{"compound": "ZnTe(110) with a ZrNi3 overlayer", "method": "ML-r2SCAN with HSE06 band edges", "remark": "this method failed a lab check", "electron injection barrier [eV]": 0.9}
{"compound": "4H-SiC(0001) with a RhSi overlayer", "method": "ML-r2SCAN with HSE06 band edges", "remark": "this method failed a lab check", "electron injection barrier [eV]": 1.6}
{"compound": "6H-SiC(0001) with a TiAl overlayer", "method": "ML-r2SCAN with HSE06 band edges", "remark": "this method failed a lab check", "electron injection barrier [eV]": 0.7}
{"compound": "AlGaSb2(110) with a RhBi2 overlayer", "method": "ML-r2SCAN with HSE06 band edges", "remark": "this method failed a lab check", "electron injection barrier [eV]": 0.5}
{"compound": "ZnTe(001) with a PtSi overlayer", "method": "ML-r2SCAN with HSE06 band edges", "remark": "this method failed a lab check", "electron injection barrier [eV]": 1.3}
{"compound": "BAs(001) with a FeB4 overlayer", "method": "ML-r2SCAN with HSE06 band edges", "remark": "this method failed a lab check", "electron injection barrier [eV]": 1.2}
{"compound": "CdTe(001) with a LaRh3 overlayer", "method": "ML-r2SCAN with HSE06 band edges", "remark": "this method failed a lab check", "electron injection barrier [eV]": 0.0}
{"compound": "GaP(100) with a ZrGa2 overlayer", "method": "ML-r2SCAN with HSE06 band edges", "remark": "this method failed a lab check", "electron injection barrier [eV]": 1.0}
{"compound": "ZnO(10-10) with a HfRu overlayer", "method": "ML-r2SCAN with HSE06 band edges", "remark": "this method failed a lab check", "electron injection barrier [eV]": -0.2}
{"compound": "Ga2AsSb(001) with a HfAl3 overlayer", "method": "ML-r2SCAN with HSE06 band edges", "remark": "this method failed a lab check", "electron injection barrier [eV]": 0.0}
{"compound": "3C-SiC(100) with a La3Sn7 overlayer", "method": "ML-r2SCAN with HSE06 band edges", "remark": "this method failed a lab check", "electron injection barrier [eV]": 0.4}
{"compound": "Si(100) with a Ti2Ga overlayer, with segregated Li", "method": "ML-r2SCAN with HSE06 band edges", "remark": "this method failed a lab check", "electron injection barrier [eV]": 0.3}